Calculated results with some random noise added

compound; symmetry; case; theory; remark; result
CaF2; Fm-3m; Hf interstitial, q = +2, fluorite-type, unpaired electrons: 2; approximate HSE06; -; hopping barrier for long-range diffusion (in all three dimensions) 2.64 eV
Al2O3; C2/m; interstitially diffusing Li, q = +1, θ-phase; approximate HSE06; -; long-range migration barrier (along [0 1 0]) 0.22 eV
monoclinic ZrO2; -; N on O's site next to Sr on Zr's site; approximate HSE06; "N_O–Sr_Zr(0) has rearranged away from the named sites; the host may rearrange around N_O–Sr_Zr(0)"; 0/-1 thermodynamic level (from VBM) 2.45 eV
monoclinic HfO2; P21/c; In_Hf-In_Hf complex; approximate HSE06; -; ε(0/-2) referenced to the valence band edge 1.58 eV
hexagonal La2O3; P-3m1; F_O-Zr_La pair; approximate HSE06; a level of Zr_La(0) may be missing; binding energy of the +1 complex 0.04 eV
wurtzite ZnO; P63mc; V_Zn-H_i pair; approximate HSE06; -; binding energy for E_F pinned at the valence band's top 1.44 eV
GaN; P63mc; +2 state of mobile interstitial Ge, wurtzite; approximate HSE06; -; energy barrier for diffusion (excluding formation) (within the (0 0 1) plane) 0.88 eV
cubic Y2O3; Ia-3; first-neighbour pair formed by Ca on the Y sublattice and the F_O substitutional defect; approximate HSE06; a level of Ca_Y–F_O(-1) may be missing; charge transition level (0/-1) below the conduction band minimum -0.09 eV
HfZrO4; Pc; F substituting for O next to an interstitial H atom, an ordered alloy; approximate HSE06; -; 0/-2 thermodynamic level (from VBM) 4.55 eV
diamond cubic Si; Fd-3m; one N atom in place of a host Si atom as a nearest neighbour of the C interstitial; approximate HSE06; -; binding energy associated with N_Si(0) + C_i(0) → N_Si–C_i(0) 2.76 eV
α-quartz SiO2; -; single S atom replacing O adjacent to C on the Si sublattice; approximate HSE06; C_Si–S_O can rearrange into a lower defect; binding energy of the complex formed via C_Si(0) + S_O(+1) → C_Si–S_O(+1) 1.42 eV
BN; -; Ni interstitial with charge 0, zinc-blende; approximate r2SCAN; -; migration barrier (in all three dimensions) 1.08 eV